These calculated values have been blurred a little, so none is exact

| compound | symmetry | system | theory | remark | E$_{CBM}$ - E(0/-1) [eV] |
|---|---|---|---|---|---|
| monoclinic HfO$_2$ | P2$_1$/c | Mg–Mg defect pair (MgHf–MgHf) | approximate hybrid DFT (HSE06) | the host may rearrange around Mg_Hf–Mg_Hf(0); the host may rearrange around Mg_Hf–Mg_Hf(-1) | 4.19 |